titanium hafnium silicon oxide glass (Hf/(Ti+Hf+Si) = 0.23, Si/(Ti+Hf+Si) = 0.12); ML-r2SCAN with HSE06's shift (remark: a learned potential made the glass; this method failed a lab check); predicted Tauc gap energy ET: 4.17 eV